Surrogate-model predictions

1. α-Al2O3, complex of substitutional Mo on the Al sublattice and interstitial Co: ML-HSE06 (remark: shallow levels aren't counted) ε(+1/0) above the valence band maximum 5.41 eV
2. alpha-quartz SiO2, Y on Si's site next to interstitial F: ML-predicted HSE06 binding energy when E_F lies at the valence band's top 0.94 eV
3. rhombohedral LaAlO3, Ca_La substitutional defect paired with substitutional Ta on the La site at nearest-neighbour distance: estimated HSE06 binding energy with pair and constituents neutral 4.49 eV
4. monoclinic HfO2 (P21/c), P substituting for O adjacent to Sc occupying one Hf site: estimated HSE06 binding energy at E_F = the host's own trapped hole's level 1.57 eV
5. hafnon, HfSiO4, one Al atom in place of a host Hf atom with Mn at a site normally held by Si as its nearest neighbour: surrogate HSE06 (remark: shallow levels aren't counted) ε(0/-1) above the valence band maximum 2.23 eV
6. β-Ga2O3, C_O substitutional defect immediately neighbouring the P-on-Ga substitution: ML-HSE06 binding energy, neutral complex from neutral partners 2.62 eV
7. diamond-cubic Ge (Fd-3m), K on Ge's site next to interstitial F: ML-predicted HSE06 (remark: shallow levels aren't counted) ε(-1/-2) referenced to the valence band edge 0.51 eV
8. orthorhombic Si2N2O, nearest-neighbor pair of Cu in place of one Si atom and substitutional C on the N sublattice: surrogate HSE06 complex binding energy for total charge 0 1.29 eV
9. monoclinic ZrO2, N interstitial in the first coordination shell of Cu substituting for Zr: estimated HSE06 (remark: shallow levels aren't counted) -3/-4 level relative to the VBM 3.68 eV
10. silicon, nearest-neighbour pair of Au occupying one Si site and Au on the Si sublattice: ML-estimated HSE06 (remark: shallow levels aren't counted) position of the +1/0 level above the VBM 0.07 eV
11. zinc-blende AlAs (F-43m), nearest-neighbour configuration of a single As vacancy and a vacant As site: surrogate HSE06 binding energy (positive if they attract) (between neutral defects) 1.3 eV
12. A-type La2O3, N_O substitutional defect and Ti substituting for La on neighbouring sites: ML-estimated HSE06 binding energy evaluated at the conduction band's bottom 0.19 eV